Machine-learning estimates, not calculations

crystal, functional, remark, work per unit area to separate the interface into two free surfaces [J/m^2]
Pm-3m HoRh(100) on Fm-3m Au(111), ML-estimated r2SCAN+rVV10, -, 3.11
NdGa2(10-12) covered by Sn(100), ML-estimated r2SCAN+rVV10, -, 1.63
Cu3TaTe4(110) covered by SiC(110) [F-43m], ML-estimated r2SCAN+rVV10, -, 1.02
perovskite CaSnO3(010) covered by SrNbO3(101), ML-estimated r2SCAN+rVV10, this method failed a lab check: work of separation, 3.08